fcc Cu, dilute solid solution of gold; ML-r2SCAN; impurity solution energy relative to its pure element 0.1 eV
HfPd9Ga2 (P4/mmm); ML-r2SCAN; K_0 179 GPa
AlAsSb (Sb fraction 0.8125)/GaSb interface grown on In₀.₁₂₅Al₀.₈₇₅Sb(001); ML-HSE06 + SOC (remark: this method failed a lab check); E_c(GaSb) - E_c(AlAs₀.₁₈₇₅Sb₀.₈₁₂₅) -0.4 eV
LaMoHSO₂ (P2₁/m, monoclinic); ML-r2SCANh (remark: without LO-TO splitting); ω_max(Γ) 2230 cm⁻¹
SrGeN₂ (P2₁/c, monoclinic), vacancy on the nitrogen sublattice (V_N); ML-r2SCAN with HSE06 band edges (remark: further charges may be stable); E(0/-1) - E_VBM 2.4 eV
amorphous Al₂O₃-SiO₂-Ta₂O₅ (molar ratio 52.1:34.7:13.2); ML-r2SCAN (remark: a learned potential made the glass); ΔE_f -3.0 eV atom⁻¹
amorphous Si₀.₈₅Al₀.₁₅O₁.₄N₀.₃₅; an ML model of a learned potential; mass per unit volume 2.5 g/cc
BeSiN₂ (Pna2₁, orthorhombic), neutral vacancy on the nitrogen sublattice (V_N), μ_N at the N-rich limit; ML-r2SCAN; E_form 6.3 eV
Rb2Sc2UTe2Se4 (P2/m); ML-r2SCAN+rVV10; estimated E_gap 0.5 eV
BaTiO₃/BaSn₀.₅Ge₀.₅O₃ interface grown on PbZr₀.₂₅Sn₀.₇₅O₃(001); an ML model of a dielectric-dependent hybrid + SOC (remark: this method failed a lab check); E_c(BaSn₀.₅Ge₀.₅O₃) - E_c(BaTiO₃) -1.7 eV
Zn (0001)/ZnWO₄ (010) (wolframite type); ML-r2SCAN+rVV10 with HSE06 band edges; barrier height Φ_Bn 0.5 eV
amorphous Si88Ti9Ta3 oxide; ML-r2SCAN+rVV10 (remark: a learned potential made the glass); energy of formation -3.0 eV atom⁻¹
SrZrN₂ (R-3m, rhombohedral), neutral vacancy on the nitrogen sublattice (V_N), μ_N at the N-rich limit; ML-r2SCAN; E_form 2.6 eV
Li₂FeRuSi (P4/nmm, tetragonal); ML-r2SCAN; K_0 74 GPa
WAl₃ (10-1) surface (C2/m, monoclinic); ML-r2SCAN; electron work function 4.3 eV
BaAcLiSe₃ (Cmcm, orthorhombic), magnesium replacing actinium (Mg_Ac); ML-DD-RSH-CAM (remark: further charges may be stable); E(0/-1) - E_VBM 0.9 eV
ZnTiO₃ (P4mm, tetragonal), interstitial zinc diffusion, ion charge: 2, path: the easiest; ML-r2SCAN on a learned potential's paths; migration energy ΔE_m 0.5 eV
LuNi2CuAs2 (Cmmm); ML-PBEsol; electron-phonon resistivity at 300 K 30 uOhm cm
MgTi2Mo (P4/mmm), (112) surface; ML-RPBE; DFT (RPBE) adsorption energy for O* -2.8 eV
Ba₂CuTaS₆ (Fmmm, orthorhombic); ML-rev-vdW-DF2; formation energy from the elements -1.3 eV atom⁻¹
C₁₅H₁₇ClN₂O (P-1, triclinic); ML-r2SCAN+rVV10; electron effective mass m* 7 m₀
La2Te4O11 (C2/c), Te on La's site; ML-HSE06 (remark: further charges may be stable); E(0/-1) - E_VBM 2.8 eV
amorphous SiO₂-B₂O₃-P₂O₅ (molar ratio 69.3:26.8:3.9); ML-r2SCAN (remark: a learned potential made the glass); static relative permittivity 3.7
In₅MgAs₆ (C2/m, monoclinic); ML-r2SCAN+rVV10; plasma energy 3.7 eV
amorphous Te₀.₉₅Al₀.₀₅O₁.₅₉N₀.₂₆; ML-r2SCAN+rVV10 (remark: a learned potential made the glass); energy of formation -1.1 eV atom⁻¹
SrNi2Ga2 (P4/nmm), (102) surface; ML-r2SCAN; energy of adsorption of CO (r²SCAN meta-GGA) -1.9 eV
CdCrPuO6 (P-31c); ML-r2SCAN; shear modulus 47 GPa
amorphous GeO₂-Y₂O₃-Al₂O₃ (molar ratio 67.5:28.5:4); ML-HSE06 (remark: a learned potential made the glass); estimated E_g (with band tails) 4.9 eV
Zn (P6₃/mmc, hexagonal), dilute solid solution of hafnium; ML-r2SCAN; impurity solution energy relative to its pure element -0.1 eV
Pt₇PdSi₈ (P-1, triclinic); ML-PBEsol; shear modulus 78 GPa
amorphous Y₂O₃-SiO₂-MgO (molar ratio 44.9:40.6:14.5); ML-HSE06 (remark: a learned potential made the glass); estimated E_g (with band tails) 5.3 eV
La2IrPd3As4 (P-4m2); ML-r2SCAN; estimated E_gap 0.0 eV